Task: estimate the ML-DFT (r2SCAN) result for the La-Ir-Cu-In compound La3Ir2CuIn3 (space group P-62m).
Answer: plasma frequency 3.42 eV

Task: estimate the ML model of a dielectric-dependent hybrid with spin–orbit coupling result for a Sr0.5Ca0.5HfO3/PbTiO3 heterostructure, coherently strained to (001)-oriented PrScO3 (remark: this method failed a lab check).
Answer: electron barrier from the first layer into the second -2.55 eV

Task: estimate the ML-hybrid DFT (HSE06) result for Ac4SbSi2Te8Br (space group P21/m).
Answer: estimated band gap 1.24 eV

Task: estimate the ML-DFT (r2SCAN) result for NiZr on amorphous Al2O3 (remark: a learned potential made the glass).
Answer: unrelaxed work of separation 2.96 J/m²

Task: estimate the ML-DFT (r2SCAN) result for an IrSi contact on diamond (100).
Answer: interface energy 3.97 J/m²

Q: What does ML-DFT-PBEsol give for Ta6BeGe2 (space group P-62m)?
A: The estimated band gap is 0.00 eV.

Task: estimate the ML-DFT (r2SCAN) result for an isolated Sn impurity in alpha-W.
Answer: heat of solution from its element 1.84 eV

Q: What does ML-r2SCAN+rVV10 with HSE06 band edges give for Ba3P2O8 (0001) on a trigonal SiO2 (10-11) substrate, coincidence cell 2?
A: The valence offset (film less substrate) is 3.84 eV.

Q: What does ML-DFT (r2SCAN) give for the (10-12) surface plane of Ti-Sn compound TiSn (space group P6/mmm)?
A: The work function is 4.06 eV.

Q: What does ML-DFT (r2SCAN) give for Ta4Nb3Si (space group P6/mmm)?
A: The plasma frequency is 3.49 eV.

Task: estimate the ML-r2SCAN with hybrid band edges result for the MoS2 monolayer/a-Ge0.9Al0.1O1.95 interface (remark: a learned potential made the glass; this method failed a lab check).
Answer: electron barrier 0.84 eV

Q: What does ML-DFT (r2SCAN) give for Al7InGaN9 (space group Fddd)?
A: The mean linear thermal expansion at 300 K is 6.0 ppm/K.

Task: estimate the ML-r2SCAN+rVV10 result for CdIn2SnAs4 (cadmium indium tin arsenide) (space group I-42m) (remark: without LO-TO splitting).
Answer: highest zone-center phonon 232 cm⁻¹

Q: What does ML-DFT (r2SCAN) give for amorphous Zr37Ti26Si20Hf17 oxide (remark: a learned potential made the glass)?
A: The static dielectric constant is 17.8.

Task: estimate the ML-r2SCAN+U and HSE06 result for GeTa2O6 (space group P42/mnm).
Answer: electronic permittivity 5.40

Task: estimate the ML-HSE06 with spin–orbit coupling result for an In0.5Ga0.5As0.0625Sb0.9375/Zn0.1875Mg0.8125Te heterostructure, coherently strained to (110)-oriented CdTe (remark: this method failed a lab check).
Answer: hole barrier from the first layer into the second 1.33 eV

Q: What does ML-r2SCAN+rVV10 give for amorphous Al26W7Te51Se16 (remark: a learned potential made the glass)?
A: The formation energy is -0.36 eV/atom.

Task: estimate the ML-r2SCAN with HSE06 band edges result for Ca on Cr's site in CaLaCrTiO6 (space group Pc) (remark: further charges may be stable).
Answer: transition level above valence band (0/-1) 0.65 eV

Q: What does ML-r2SCAN+rVV10 give for amorphous Al55Ca45 oxynitride with 12% N (remark: a learned potential made the glass)?
A: The formation energy is -3.02 eV/atom.

Task: estimate the ML-HSE06 with spin–orbit coupling result for a CdTe/Hg0.0625Cd0.4375Mg0.5Te heterostructure, coherently strained to (001)-oriented In0.75Al0.25As (remark: this method failed a lab check).
Answer: hole barrier from the first layer into the second 0.33 eV

Task: estimate the ML-DFT (r2SCAN) result for the (10-13) surface plane of Hf2Mn3Si (hafnium manganese silicide) (space group P63/mmc).
Answer: work function 3.77 eV

Q: What does ML-DFT (r2SCAN) give for the (1 1 0) surface plane of La-Au compound LaAu (space group Cmcm)?
A: The work function is 3.24 eV.

Q: What does ML-DFT (r2SCAN) give for the (0001) surface plane of Ba-Ca-Zn compound Ba9Ca10Zn3 (space group P-3m1)?
A: The work function is 2.51 eV.

Q: What does ML-r2SCAN+rVV10 give for Cs2PtCl2Br4 (space group P1) (at 300 kelvin)?
A: The isotopically pure lattice thermal conductivity is 0.40 W/(m K).

Q: What does ML-hybrid DFT (HSE06) give for the (0 1 0) surface plane of AgZnInTe3 (silver zinc indium telluride) (space group Cm) (from the bulk band edges)?
A: The ionization energy is 5.22 eV.

Task: estimate the ML-r2SCAN+rVV10 result for KSr2AcSe4 (potassium strontium actinium selenide) (space group P2/m).
Answer: hole mass 1.10 m_e

Q: What does ML-r2SCAN+U give for NpNi2F8 (neptunium nickel fluoride) (space group C2)?
A: The bulk modulus is 83 GPa.

Task: estimate the ML-DFT (r2SCAN) result for an amorphous SiO2–HfO2 dielectric stack incorporating a layer of Th–Sc–O with cation fractions of 75% Th and 25% Sc (remark: a learned potential made the glass; this method failed a lab check; the HfO2 is largely crystalline).
Answer: threshold shift -0.336 V

Q: What does ML-DFT (r2SCAN) give for K2Nb2O3F6 (space group Pnma)?
A: The hole mass is 5.0 m_e.

Task: estimate the ML-HSE06 with spin–orbit coupling result for a MgS/Zn0.5625Cd0.4375Se heterostructure, coherently strained to (001)-oriented GaSb (remark: this method failed a lab check).
Answer: hole barrier from the first layer into the second -1.30 eV

Task: estimate the ML-DFT (r2SCAN) result for Ba3Na2ZnGa2Sb2O12 (space group C2).
Answer: static dielectric constant 16.7

Q: What does ML-DFT (r2SCAN) give for the (1 0 1) surface plane of Cs4KPu3O12 (cesium potassium plutonium oxide) (space group Immm)?
A: The ionization energy is 3.63 eV.